Estimates, from a fitted model

For each compound: ML-estimated forbidden gap [eV]; ML-estimated Debye temperature [K]; ML-estimated linear thermal expansion coefficient [10⁻⁶ K⁻¹]; ML-estimated electronic dielectric constant
RbAuBr2.1I0.9 | 1.4 110 36.7 9
Sr1.9Ca0.1MgMoO6 | 2.7 500 10.5 4.4
CuY3SiSe7 | 2.1 260 11.3 7.1
MoTiLi2O6 | 3.2 520 17.2 4.8
YCsGeSe4 | 2.3 170 18.8 5.3
CrGaLa3S7 | 1.5 270 11.2 6.2
SrRbS4P | 3.9 220 22.8 4.0
YGe3N5 | 3.2 540 5.0 5.2
Bi2Sr2Ba2S | 0.60 170 17.2 9
Zn3N1.4As0.6 | 1.0 360 14.9 10
GaCsAs6O11 | 3.8 260 19.9 3.6
As0.16P0.84 | 0.19 290 9.0 11
Rb0.04K0.96FeCl3 | 3.2 220 26.0 2.9
Cu2Hg0.45Cd0.55SnS4 | 1.1 250 8.2 8
Mn3Gd2P4S16 | 2.6 270 12.5 5.9
Ti0.8P0.2S2 | 1.0 300 16.3 10
Mg1.07Bi0.8Ga1.14O4 | 3.3 400 8.6 3.9
LiCdF3 | 6.8 360 21.1 2.2
tetragonal Fe2GaRb2S4 (P42/mcm) | 1.7 230 19.2 4.7
ZnTa2Sr3O9 | 4.5 360 9.8 4.1
CuYb4RbB3O12 | 3.3 400 8.3 3.4
La0.85Gd0.15LuO3 | 5.6 400 8.7 4.2
IrCoF6 | 2.0 260 18.5 3.0
Ag2As0.2P0.8Se3 | 1.6 160 13.5 7.8